# Neural-network predictions for possibly hypothetical materials (not calculations)

## Be5Ga10Sn3Ru2N20 (space group Cmc21)
ML-r2SCAN+rVV10 results
electron band mass: 1.41 m_e

## monoclinic SnZnAg2Se2S2(1 1 1) slab (space group P2/m)
an ML model of the study of adsorption in HSE06 (starting from r2SCAN+rVV10's structures) results
E_ads(C) from HSE06: 4.27 eV

## R-3c Zr3O (0001) deposited on Cmc2_1 Ag5SbS4 (110)
ML-r2SCAN+rVV10 results
remark: this method failed a lab check
work of separation: 3.46 J m⁻²

## melt-quenched amorphous Si26.1B5.8P2O66
ML-r2SCAN with HSE06's shift results
remark: a learned potential made the glass; this method failed a lab check
estimated E_Tauc: 8.14 eV

## cubic IrNi3Mn4Y (space group I-43m)
ML-r2SCAN results
unscreened plasma frequency: 2.47 eV

## I4/mmm Mn2Au (001) deposited on Fd-3m Ti2C (100)
ML-r2SCAN+rVV10 results
remark: this method failed a lab check
work of separation: 3.15 J m⁻²

## orthorhombic Ir5Cu6Sm3(0 1 0) slab (space group Immm)
ML-r2SCAN results
surface energy γ: 1.73 J m⁻²

## trigonal Mo3InLiO8 (space group P3m1), Re replacing Mo
ML-HSE06 results
remark: further charges may be stable
(+1/0) charge transition level above the VBM: 1.31 eV